Compound	Symmetry	Case	Theory	Remark	Result
scandium phosphide	#225	-	ML-DFT-r2SCAN	-	phonon-limited resistivity at 300 K 16.6 μΩ cm
InLuTe3	#9	Fe_Lu	ML-r²SCAN+rVV10 with HSE06 band edges	further charges may be stable	transition level above valence band (+1/0) 0.01 eV
cubic BaZrO3(100)/trigonal ZrS2(0001) stack	-	-	ML-r²SCAN+rVV10 with HSE06 band edges	-	valence offset (film less substrate) 0.30 eV
ScB12 contact on 6H-SiC(000-1)	-	-	ML-r²SCAN with HSE06 band edges	this method failed a lab check	electron barrier 1.68 eV
La2CuNiO5	#8	-	ML-r²SCAN+U	-	bulk modulus 134 GPa
Al3Tc–amorphous Al2O3 interface	-	-	ML-DFT-r2SCAN	a learned potential made the glass; this method failed a lab check	effective work function 3.69 eV
tetragonal NaMgAs(001)/InSe(0001) [P6_3/mmc] stack	-	-	ML-r²SCAN+rVV10 with HSE06 band edges	-	valence offset (film less substrate) 1.40 eV
ScAsB3 (130) surface	#63	-	ML-DFT-PBEsol	-	surface energy 1.30 J/m2